a-HfO₂ with a largely disordered Pb₃Ru metal gate; ML-r²SCAN (remark: a learned potential made the glass; this method failed a lab check); eWF 4.1 eV
a-Al₂O₃ with a Ru₃Bi metal gate; ML-r²SCAN (remark: a learned potential made the glass; this method failed a lab check); eWF 4.3 eV
Zr3Pd on amorphous HfSiO4; ML-r²SCAN (remark: a learned potential made the glass; this method failed a lab check); eWF 3.9 eV
a-HfO₂ with a Pt₃Tl metal gate; ML-r²SCAN (remark: a learned potential made the glass; this method failed a lab check); eWF 4.7 eV
a-ZrO₂ with a Re₃Zr metal gate; ML-r²SCAN (remark: a learned potential made the glass; this method failed a lab check); eWF 3.9 eV
Tc3Ru on amorphous HfSiO4; ML-r²SCAN (remark: a learned potential made the glass; this method failed a lab check); eWF 4.4 eV
a-Al₂O₃ with a largely disordered Al₃Pt metal gate, with 4.5 O/nm² at the interface; ML-r²SCAN (remark: a learned potential made the glass; this method failed a lab check); eWF 3.6 eV
a-HfSiO₄ with an AuGa metal gate; ML-r²SCAN (remark: a learned potential made the glass; this method failed a lab check); eWF 4.4 eV
a-HfSiO₄ with a crystalline YMoN₂ metal gate, with 2 O/nm² at the interface; ML-r²SCAN (remark: a learned potential made the glass; this method failed a lab check); eWF 4.4 eV
a-HfSiO₄ with a crystalline Hf metal gate, with 4.5 O/nm² at the interface; ML-r²SCAN (remark: a learned potential made the glass; this method failed a lab check); eWF 3.9 eV
CuRu on amorphous ZrO2; ML-r²SCAN (remark: a learned potential made the glass; this method failed a lab check); eWF 4.2 eV
largely disordered La3Ta on amorphous HfSiO4; ML-r²SCAN (remark: a learned potential made the glass; this method failed a lab check); eWF 3.6 eV